Neural-network predictions

## amorphous In<sub>34</sub>Ga<sub>29</sub>Se<sub>37</sub> (at.%)
ML-r2SCAN+rVV10 results
remark: a learned potential made the glass
Young's modulus: 44.7 GPa

## monoclinic C<sub>10</sub>H<sub>8</sub>N<sub>6</sub>O<sub>4</sub>Tl<sub>2</sub> (space group P2<sub>1</sub>/c)
ML-r2SCAN+rVV10 results
shear modulus: 7.0 GPa

## cubic UCu<sub>4</sub>Au (space group F-43m)
ML-r2SCAN results
predicted band gap: 0.00 eV

## orthorhombic CdInSbS (space group Pca2<sub>1</sub>), temperature: 300
ML-r2SCAN results
mean lattice thermal conductivity with one isotope of each element at 300 K by the Boltzmann equation in r2SCAN: 5.9 W/(m K)

## Pm-3m HoMg(100) deposited on C2/m As<sub>2</sub>Te<sub>3</sub>(001)
ML-r2SCAN+rVV10 results
remark: this method failed a lab check
work of separation: 3.61 J/m²

## amorphous (La<sub>2</sub>O<sub>3</sub>)<sub>0.487</sub>(Al<sub>2</sub>O<sub>3</sub>)<sub>0.222</sub>(SiO<sub>2</sub>)<sub>0.291</sub>
ML-r2SCAN results
remark: a learned potential made the glass
formation energy: -3.45 eV/atom

## NaZnAs (space group P4/nmm)
ML-r2SCAN results
mean lattice thermal conductivity with one isotope of each element at 300 K by the Boltzmann equation in r2SCAN: 2.55 W/(m K)

## tetragonal BeZnSi<sub>2</sub>As<sub>4</sub> (space group I-4), Pt incorporated on the As sublattice
ML-HSE06 results
remark: further charges may be stable
transition level above valence band (0/-1): 0.83 eV